Formula; Symmetry; Case; Method; Formation energy [eV]
CuPt5Mg6; Pnma; Va_Mg (q = 0) center, Mg-rich regime; ML-r²SCAN; 2.12